ML-r2SCANh gives monoclinic TlAg7Al8O16 [C2/m, monoclinic] a predicted band gap Eg of 2.34 eV.